Properties predicted by machine learning:

Al (001)–ThH2-type Pt₂Si (101) interface | ML-r2SCAN+rVV10 (remark: this method failed a lab check) | interface separation energy: 2.89 J m⁻²
V (110)–rutile-type MgF₂ (110) interface | ML-r2SCAN+rVV10 (remark: this method failed a lab check) | interface separation energy: 0.90 J m⁻²
RuAl (110)–BaO-ended cubic perovskite-type BaZrO₃ (001) interface | ML-r2SCAN+rVV10 (remark: this method failed a lab check) | interface separation energy: 0.87 J m⁻²
Al (111)–Al-ended 211 MAX-type Ti₂AlN (0001) interface | ML-r2SCAN+rVV10 (remark: this method failed a lab check) | interface separation energy: 2.15 J m⁻²